Estimates, from a fitted model

ML-estimated refractive index
Cs3F6Mg, 1.5
Cs2Fe3Mg2O12, 1.9
AsC3CeO13Sr3, 1.7
NaVOF4, 1.6
BaVS2.9O0.1, 2.9
Br4CuH4K2O2, 1.7
Cl6Mo, 2.3
CaHO2, 1.6
Te6TiTl, 3.7
CNa3O7PZn, 1.5
O6RbScTi2, 2.1
KO6Si2Tl, 1.7
O4OsSi, 2.6
F4H8N2Pt [P4/mmm], 1.6
CrN2Na4O10, 1.6
BaCsF3, 1.5
CaClF13Hf2Li4, 1.5
SrTi(SiO3)3 [P-6c2], 1.7
CaIF, 1.8
FeH12O9S, 1.5
Ca3F2Fe2O5, 2.0
Cl3H4HgKO2 [Pnma], 1.6
Sn2H3I, 2.4
HfSnF3.6Br2.4, 1.9